Estimated by a model fitted to DFT

Within estimated r2SCAN+rVV10, a cubic Si (110)/double perovskite Ca3WO6 (010) junction is found to have an interfacial work of separation of 2.01 J/m^2.

a cubic YPt3 (100)/hexagonal Zr (0001) junction was studied in estimated r2SCAN+rVV10, where its interfacial work of separation equals 5.73 J/m^2.

Within estimated r2SCAN+rVV10, Im-3m Cs(110) on I4/mcm Fe2B(001) is found to have an interfacial work of separation of 0.96 J/m^2.

Within estimated r2SCAN+rVV10, a tetragonal NbTe4 (111)/orthorhombic RuGa2 (010) junction (remark: this method failed a lab check: work of separation) is found to have an interfacial work of separation of 1.73 J/m^2.

an orthorhombic PtGe (001)/monoclinic Sr2Ru3O10 (10-1) junction was studied in estimated r2SCAN+rVV10, where its interfacial work of separation equals 2.07 J/m^2.

Cu3Au(111) on ZrO2(100) (polar orthorhombic hafnia structure) was studied in estimated r2SCAN+rVV10 (remark: this method failed a lab check: a work of adhesion's change between two substrates), where its interfacial work of separation equals 0.81 J/m^2.

Within estimated r2SCAN+rVV10, a hexagonal AuSn (10-10)/cubic Xe (111) junction (remark: this method failed a lab check: work of separation) is found to have an interfacial work of separation of 0.18 J/m^2.

Within estimated r2SCAN+rVV10, I4/mcm Ta2Ni(101) on P6/mmm LaGa2(10-11) is found to have an interfacial work of separation of 3.15 J/m^2.